Estimated by a model fitted to DFT

Compound & Space group & Case & Theory & Remark & Result \\
\hline
θ-Al2O3 & - & single Cl interstitial immediately neighbouring P at a site normally held by O & surrogate HSE06 & shallow levels aren't counted & distance of the +3/+2 level below the conduction band 5.58 eV \\
monoclinic ZrO2 & P21/c & single La atom replacing Zr paired with Sn on the Zr sublattice at nearest-neighbour distance & ML-HSE06 & shallow levels aren't counted & transition level below conduction band (+1/0) 4.81 eV \\